Neural-network predictions for real and hypothetical materials (not first-principles results).

ML-r²SCAN run on tetragonal RuVO4 [I4_1md] finished: highest spin moment in any atom-centred sphere = 0.78 Bohr magnetons
ML-r²SCAN run on tetragonal GdNi2As2 [I4/mmm] finished: highest spin moment in any atom-centred sphere = 7.13 Bohr magnetons
ML-r2SCAN+rVV10 run on trigonal Hg2ReCl6 [P-31m] finished: highest spin moment in any atom-centred sphere = 1.64 Bohr magnetons
ML-r2SCAN+rVV10 run on orthorhombic Sr14H14MnV4O4 [Iba2] finished: highest spin moment in any atom-centred sphere = 3.67 Bohr magnetons
ML-r²SCAN run on orthorhombic Y18Zr3Nb3Ni22Ir2 [Amm2] finished: highest spin moment in any atom-centred sphere = 0.30 Bohr magnetons
ML-r²SCAN run on rhombohedral YZr2Ni [R-3m] finished: highest spin moment in any atom-centred sphere = 0.21 Bohr magnetons
ML-r2SCAN+U run on orthorhombic Cu2TiF8 [I222] finished: highest spin moment in any atom-centred sphere = 0.82 Bohr magnetons
ML-r²SCAN run on orthorhombic YMn2GaN [Cmcm] finished: highest spin moment in any atom-centred sphere = 3.11 Bohr magnetons
ML-r2SCAN+U+rVV10 run on KSrCoCl5 [C2/c] finished: highest spin moment in any atom-centred sphere = 2.60 Bohr magnetons
ML-r²SCAN run on orthorhombic SeCuAs2 [Pnnm] finished: highest spin moment in any atom-centred sphere = 0.33 Bohr magnetons
ML-r²SCAN run on trigonal PuFeAg2RuF12 [P-31c] finished: highest spin moment in any atom-centred sphere = 4.12 Bohr magnetons
ML-r²SCAN run on monoclinic Co4MnRu3 [C2/m] finished: highest spin moment in any atom-centred sphere = 3.36 Bohr magnetons